- trigonal Ba3CoSn2O9 (P-3m1, No. 164): ML-DFT-HSE06 predicted band gap 0.93 eV
- amorphous Y67S33 oxide: ML-r2SCAN+rVV10 (remark: a learned potential made the glass) Young's modulus 85 GPa
- triclinic In6B2Te3S4 (P1, No. 1): ML-r2SCAN+rVV10 mean linear thermal expansion at 300 K 11.5 ppm/K
- monoclinic Na2ZrS3 (C2/m, No. 12): ML-DFT-r2SCAN static dielectric constant 17.6